# Approximate values from a learned model for known or invented materials (not simulated directly)

Q: What does ML-HSE06 give for Y$_3$Si$_6$N$_{11}$ [P4bm, no. 100]?
A: The high-frequency dielectric constant is 4.59.

Q: What does ML-r2SCAN+rVV10 give for a SrPdSb(0001) slab [P6$_3$/mmc, no. 194]?
A: The WF is 1.65 eV.

Q: What does ML-r²SCAN give for amorphous Si90Sc10 oxide (remark: a learned potential made the glass)?
A: The E$_{form}$ is -2.97 eV/atom.

Q: What does ML-HSE06 give for a vacant O site (Va$_{O}$) in Ni$_2$B$_2$O$_5$ [P-1, no. 2] (remark: further charges may be stable)?
A: The (−1/0) defect level above the top of the valence band is 4.07 eV.

Task: estimate the ML-r2SCAN+rVV10 result for non-crystalline Al$_2$O$_3$–SnO$_2$–WO$_3$–In$_2$O$_3$ (21.2 mol% Al$_2$O$_3$, 37.1 mol% SnO$_2$, 30.5 mol% WO$_3$, 11.3 mol% In$_2$O$_3$) (remark: a learned potential made the glass).
Answer: mass density 5.82 g/cc

Q: What does ML-r²SCAN give for Mo4SiN3 [C2/m]?
A: The elastic shear modulus is 131 GPa.

Q: What does ML-r²SCAN give for a-SiO$_2$/(Ga,Al)O$_x$/a-HfO$_2$ (Ga:Al = 75:25 in the interlayer) (remark: a learned potential made the glass; this method failed a lab check; the HfO2 is largely crystalline)?
A: The V$_t$ shift is 0.151 V.

Task: estimate the ML-HSE06 result for UO$_2$I [Cmcm, no. 63].
Answer: high-frequency dielectric constant 5.28

Q: What does ML-HSE06 + spin-orbit coupling give for Si0.96875Ge0.03125/GaAs0.75Sb0.25 on In0.0625Ga0.9375As(001) (remark: this method failed a lab check)?
A: The valence band offset ΔE$_v$ (positive if lower in GaAs$_{0.75}$Sb$_{0.25}$) is -0.38 eV.

Q: What does ML-r²SCAN give for CsRbGeO$_2$S [C2/m, no. 12]?
A: The E$_{form}$ is -1.68 eV/atom.

Q: What does ML-r2SCAN+rVV10 give for non-crystalline Si$_{0.71}$Al$_{0.15}$Ca$_{0.14}$O$_{1.48}$N$_{0.2}$ (remark: a learned potential made the glass)?
A: The E$_{form}$ is -2.81 eV/atom.

Task: estimate the ML-r2SCAN with HSE06 band edges result for ZrNi on H-terminated diamond(111) (remark: this method failed a lab check).
Answer: electron Schottky barrier 4.06 eV

Q: What does an ML model of a dielectric-dependent hybrid + spin-orbit coupling give for the β-Al$_{0.5}$In$_{0.25}$Ga$_{1.25}$O$_3$/β-Al$_{1.5}$In$_{0.25}$Ga$_{0.25}$O$_3$ interface grown on β-Al$_{0.5}$Ga$_{1.5}$O$_3$(010) (remark: this method failed a lab check)?
A: The valence band offset ΔE$_v$ (positive if lower in β-Al$_{1.5}$In$_{0.25}$Ga$_{0.25}$O$_3$) is 0.31 eV.

Q: What does ML-r²SCAN give for Ti$_8$NiCo$_2$ [C2/m, no. 12]?
A: The plasma frequency is 1.97 eV.

Q: What does ML-r²SCAN give for an isolated Sn solute atom in Sc [P6$_3$/mmc, no. 194]?
A: The impurity solution energy relative to its pure element is -1.77 eV.

Q: What does ML-r²SCAN give for Cu$_2$CaGeTeS$_3$ [Cm, no. 8]?
A: The static k value is 12.0.

Q: What does ML-HSE06 give for a C$_2$H$_8$Li$_2$N$_{10}$O$_3$(010) slab [P-1, no. 2] (from the bulk band edges)?
A: The ionization potential is 6.91 eV.

Q: What does ML-r2SCAN+rVV10 give for non-crystalline Nb$_{0.52}$Hf$_{0.48}$O$_{1.62}$N$_{0.43}$ (remark: a learned potential made the glass)?
A: The Young's modulus is 131 GPa.

Q: What does ML-r2SCAN+rVV10 give for non-crystalline Si$_{0.79}$Al$_{0.21}$O$_{0.53}$N$_{0.91}$ (remark: a learned potential made the glass)?
A: The mass density is 2.91 g/cc.

Q: What does ML-r2SCAN+rVV10 with HSE06 band edges give for CuPd(110) on BeO(10−10) (wurtzite structure)?
A: The electron Schottky barrier is 5.64 eV.

Q: What does ML-r2SCAN+rVV10 with HSE06 band edges give for 1L-SnS on a TaC(100) electrode (remark: this method failed a lab check)?
A: The electron Schottky barrier is 0.54 eV.

Task: estimate the ML-r2SCAN, quasi-harmonic to first order result for VZn6CrFe6MoW [Amm2].
Answer: α$_V$/3 at 300 K (r2SCAN) 12.0 10⁻⁶/K

Task: estimate the ML-r²SCAN result for IrGe4Al [I4/mcm].
Answer: predicted VBM–CBM gap 0.00 eV

Task: estimate the ML-r²SCAN result for a neutral Cu vacancy in Ta2Cu14Sn7S22 [Imm2] (Cu-rich).
Answer: ΔE$_f$ 0.15 eV